Estimates for ideal, clean interfaces

surrogate r²SCAN+rVV10 gives Pnma Sr2Ge(100)/Pca21 HfO2(100) a work of separation of 0.9 J/m2.
surrogate r²SCAN+rVV10 gives P6/mmm NdGa2(10-11)/I-42d CuInSe2(110) (remark: this method failed a lab check: work of separation) a work of separation of 1.46 J/m2.
surrogate r²SCAN+rVV10 predicts that Fm-3m MgS(100)/Pbcn MgTe2O5(001) has a work of separation of 0.25 J/m2.
surrogate r²SCAN+rVV10 predicts that P63/mmc TiSe(10-10)/P63/mmc InSe(0001) (remark: this method failed a lab check: work of separation) has a work of separation of 0.26 J/m2.
surrogate r²SCAN+rVV10 predicts that I4/mcm Fe2B(101)/Fm-3m CeO2(110) (remark: this method failed a lab check: work of separation) has a work of separation of 1.74 J/m2.
surrogate r²SCAN+rVV10 gives R-3m SrZrN2(10-14)/F-43m NbFeSb(110) a work of separation of 1.52 J/m2.
surrogate r²SCAN+rVV10 predicts that P4/mbm Nb3B2(110) on P-3m1 TiTe2(0001) has a work of separation of 1.9 J/m2.
surrogate r²SCAN+rVV10 predicts that Sr(111)/PdSi(111) (remark: this method has passed no lab check, and failed one on pairs that react) has a work of separation of 2.08 J/m2.
surrogate r²SCAN+rVV10 gives Ta(110)/B-ended YB2(0001) (remark: this method has passed no lab check, and failed one on pairs that react) a work of separation of 6.91 J/m2.
surrogate r²SCAN+rVV10 gives P63/mmc Hf(10-11) on P63/mmc AgCoO2(0001) (remark: this method failed a lab check: work of separation) a work of separation of 2.94 J/m2.
surrogate r²SCAN+rVV10 predicts that Pm-3n V3Si(110)/P63/mcm Sc5Si3(10-10) has a work of separation of 3.78 J/m2.
surrogate r²SCAN+rVV10 predicts that Pm-3m TiRe(111) on Pm-3n Nb3Au(100) has a work of separation of 5.66 J/m2.
surrogate r²SCAN+rVV10 gives P63/mmc Hf(10-11)/P42/mnm TaO2(100) a work of separation of 2.83 J/m2.
surrogate r²SCAN+rVV10 gives Os(0001)/Sb2O3(100) (remark: this method failed a lab check: a work of adhesion's change between two substrates) a work of separation of 0.77 J/m2.
surrogate r²SCAN+rVV10 gives R-3m Pt3Te4(0001)/P21/m Zn3Mo2O9(001) (remark: this method failed a lab check: work of separation) a work of separation of 0.32 J/m2.
surrogate r²SCAN+rVV10 predicts that Im-3m Nb(111)/Im-3m W(100) has a work of separation of 5.98 J/m2.